ML-r²SCAN gives CaZr/a-HfO2 (remark: a learned potential made the glass; this method failed a lab check) an effective work function of the metal on the dielectric of 3.3 eV.

ML-HSE06 + SOC predicts that the interface of indium arsenide with In0.5Al0.5As0.625Sb0.375 on GaSb(001) (remark: this method failed a lab check) has a conduction band step from the first layer to the second layer of 0.8 eV.

ML-r2SCAN with HSE06's shift predicts that amorphous Si0.46Ca0.26B0.15La0.13O1.184N0.278 (remark: a learned potential made the glass; this method failed a lab check) has a predicted optical band gap (Tauc) of 5.3 eV.

ML-r2SCAN+rVV10 predicts that amorphous Ag9S70Ti21 (remark: a learned potential made the glass) has a Young modulus of 35 GPa.

ML-r²SCAN gives Zn at infinite dilution in yttrium (Y) [Fm-3m] an enthalpy of solution from the pure element of -0.2 eV.

ML-r2SCAN+rVV10 gives silver dicyanamide (AgC2N3) [P2_1/m] a predicted bandgap energy of 3.1 eV.

ML-HSE06 + SOC gives In0.125Ga0.875N/ZnO on GaN(0001) (remark: this method failed a lab check) a conduction band step from the first layer to the second layer of 0.0 eV.

ML-r²SCAN gives SmLuOS2 [Pbcm] a total (electronic + ionic) dielectric constant of 19.

ML-HSE predicts that Rh3GeSi2 [P2_1/m] has a predicted bandgap energy of 0.0 eV.

an ML model of the study of a defect (r2SCAN, against HSE06's band edges) gives C at the Ti position in TiDySbO6 [P312] (remark: further charges may be stable) a ΔH_f of the defect at E_F = E_VBM + E_g/2 in its most favorable growth limit of 2.1 eV.

ML-r2SCAN with hybrid band edges predicts that a-Dy0.9B0.1O1.5 deposited on 4H-SiC (remark: a learned potential made the glass; this method failed a lab check; 4f levels left out) has a conduction band step from the semiconductor to the insulator of 0.0 eV.

ML-r2SCAN+rVV10 predicts that Cmce Ga(100) on I4/mmm Bi2O2Se(112) (remark: this method failed a lab check) has an ideal work of separation of 0.9 J m⁻².

an ML model of a dielectric-dependent hybrid + SOC predicts that the interface of β-(Al0.25Ga0.75)2O3 with β-Al1.25In0.5Ga0.25O3 on β-Al0.5In0.25Ga1.25O3(001) (remark: this method failed a lab check) has a valence band step from the second layer to the first layer of 0.2 eV.

ML-r2SCAN+rVV10 gives Na10Se4S(110) surface [I4/m] an ionization potential of 4.1 eV.

ML-r²SCAN gives a neutral Ti vacancy in TiRuP [Pnma] (Ti-rich) a formation enthalpy of 2.7 eV.

ML-r²SCAN gives amorphous Ni67Si28Al5 (remark: a learned potential made the glass; the modulus is about 15% above a fully relaxed glass's) a Young modulus of 136 GPa.